{"compound": "CaY15Si16", "space_group": "Cmm2", "system": "neutral Si-site vacancy, in the silicon-rich limit", "method": "ML-r²SCAN", "formation energy E_f [eV]": 1.73}
{"compound": "C11H7O3Re", "space_group": "P-1", "system": "neutral Re-site vacancy, in the rhenium-rich limit", "method": "ML-r²SCAN", "formation energy E_f [eV]": 3.79}
{"compound": "TaTi3Al5Mo9N17", "space_group": "Fm-3m", "system": "neutral Al-site vacancy, in the aluminum-rich limit", "method": "ML-r²SCAN", "formation energy E_f [eV]": 1.07}
{"compound": "Ca2TiReO6", "space_group": "P21/m", "system": "neutral O vacancy, O-rich", "method": "ML-r²SCAN", "formation energy E_f [eV]": 5.12}
{"compound": "Zr2AlFe6Ni2Ag", "space_group": "P-1", "system": "neutral Fe-site vacancy, in the iron-rich limit", "method": "ML-r²SCAN", "formation energy E_f [eV]": 1.70}
{"compound": "CsKGeSe3", "space_group": "C2/m", "system": "neutral Se vacancy, Se-rich", "method": "ML-r2SCAN+rVV10", "formation energy E_f [eV]": 1.30}
{"compound": "Ca6Rh2Ag", "space_group": "P4/nmm", "system": "neutral Rh vacancy, Rh-rich", "method": "ML-r²SCAN", "formation energy E_f [eV]": 0.97}
{"compound": "MnPd4Ag", "space_group": "Pmmm", "system": "neutral Mn-site vacancy, in the manganese-rich limit", "method": "ML-r²SCAN", "formation energy E_f [eV]": 2.38}
{"compound": "YAlSb", "space_group": "P4/nmm", "system": "neutral Y-site vacancy, in the yttrium-rich limit", "method": "ML-r²SCAN", "formation energy E_f [eV]": 2.78}
{"compound": "BeV4O9", "space_group": "P4/n", "system": "neutral O-site vacancy, in the oxygen-rich limit", "method": "ML-r2SCAN+U", "formation energy E_f [eV]": 4.25}
{"compound": "HgMg4Te5", "space_group": "R3m", "system": "neutral Te-site vacancy, in the tellurium-rich limit", "method": "ML-r2SCAN+rVV10", "formation energy E_f [eV]": 1.77}
{"compound": "lithium yttrium tungstate", "space_group": "C2/c", "system": "neutral O-site vacancy, in the oxygen-rich limit", "method": "ML-r²SCAN", "formation energy E_f [eV]": 5.30}
{"compound": "Fe5B2Ga", "space_group": "I4/mcm", "system": "neutral B vacancy, B-rich", "method": "ML-r²SCAN", "formation energy E_f [eV]": 1.30}
{"compound": "MgCd2N2", "space_group": "P-3m1", "system": "neutral Mg-site vacancy, in the magnesium-rich limit", "method": "ML-r²SCAN", "formation energy E_f [eV]": 3.74}
{"compound": "Ba2Au3Ga5", "space_group": "P21/c", "system": "neutral Au-site vacancy, in the gold-rich limit", "method": "ML-r²SCAN", "formation energy E_f [eV]": 1.38}
{"compound": "calcium stannate", "space_group": "P-1", "system": "neutral O-site vacancy, in the oxygen-rich limit", "method": "ML-HSE", "formation energy E_f [eV]": 3.88}
{"compound": "Ga8As7N", "space_group": "F-43m", "system": "neutral Ga-site vacancy, in the gallium-rich limit", "method": "ML-r²SCAN", "formation energy E_f [eV]": 2.68}
{"compound": "Ba2NiBi", "space_group": "Pnma", "system": "neutral Bi-site vacancy, in the bismuth-rich limit", "method": "ML-r2SCAN+rVV10", "formation energy E_f [eV]": 3.07}
{"compound": "BaSrZn2Sn2", "space_group": "P-3m1", "system": "neutral Sn-site vacancy, in the tin-rich limit", "method": "ML-r²SCAN", "formation energy E_f [eV]": 2.58}
{"compound": "Zn5Cu10Ag12Au3", "space_group": "P-31m", "system": "neutral Ag vacancy, Ag-rich", "method": "ML-r²SCAN", "formation energy E_f [eV]": 0.55}
{"compound": "SrPtAu2In", "space_group": "Imm2", "system": "neutral Pt vacancy, Pt-rich", "method": "ML-r²SCAN", "formation energy E_f [eV]": 1.11}
{"compound": "Ba5Mg", "space_group": "Cmmm", "system": "neutral Ba-site vacancy, in the barium-rich limit", "method": "ML-r²SCAN", "formation energy E_f [eV]": 0.78}
{"compound": "Ca4ScN3", "space_group": "R-3m", "system": "neutral N-site vacancy, in the nitrogen-rich limit", "method": "ML-GGA-PBEsol", "formation energy E_f [eV]": 3.21}
{"compound": "K2Cu2Zr3Se8", "space_group": "C2/m", "system": "neutral Cu-site vacancy, in the copper-rich limit", "method": "ML-r²SCAN", "formation energy E_f [eV]": 0.68}
{"compound": "Ba3Fe3O8", "space_group": "P-1", "system": "neutral O vacancy, O-rich", "method": "ML-r2SCAN+U", "formation energy E_f [eV]": 1.55}
{"compound": "Y3GeN4F", "space_group": "I4/mcm", "system": "neutral N-site vacancy, in the nitrogen-rich limit", "method": "ML-r²SCAN", "formation energy E_f [eV]": 2.60}
{"compound": "titanium trialuminide", "space_group": "I4/mmm", "system": "neutral Ti-site vacancy, in the titanium-rich limit", "method": "ML-r²SCAN", "formation energy E_f [eV]": 2.68}
{"compound": "Sr3Ca4Zn4Sb4S5", "space_group": "R-3m", "system": "neutral S vacancy, S-rich", "method": "ML-r2SCAN+rVV10", "formation energy E_f [eV]": 5.39}
{"compound": "KRaLaWO6", "space_group": "F-43m", "system": "neutral K-site vacancy, in the potassium-rich limit", "method": "ML-r²SCAN", "formation energy E_f [eV]": 4.38}
{"compound": "CdFeF4", "space_group": "C2/c", "system": "neutral Fe-site vacancy, in the iron-rich limit", "method": "ML-r2SCAN+U", "formation energy E_f [eV]": 2.61}
{"compound": "LaAg2", "space_group": "Imma", "system": "neutral La-site vacancy, in the lanthanum-rich limit", "method": "ML-r²SCAN", "formation energy E_f [eV]": 2.54}
{"compound": "ordered inverse spinel magnesium orthotitanate", "system": "neutral O-site vacancy, in the oxygen-rich limit", "method": "ML-r²SCAN", "formation energy E_f [eV]": 6.55}